Formula  Symmetry  Functional  Result
Cu1 Ir4 Pd3 Sr2  P4̄m2  ML-r2SCAN  plasma frequency 3.33 eV
Se3 Th3 Ti1  R3̄m  ML-r2SCAN+rVV10  plasma frequency 2.33 eV
Cr25 Fe5 Ir18 Mn12  Immm  ML-r2SCAN  plasma frequency 2.23 eV
Ti13Ni10Ru10  C2/m  ML-r2SCAN  plasma frequency 2.35 eV
La5 Se4 Sn1  I4/m  ML-r2SCAN  plasma energy in r2SCAN 3.74 eV
La12YbZn9Fe  Pnma  ML-r2SCAN  plasma frequency 1.72 eV
Pt6 Rh1 Sb1  P4/mmm  ML-r2SCAN  plasma frequency 3.53 eV
In1 Ta5 W1 Zn3  P1  ML-r2SCAN  plasma frequency 3.06 eV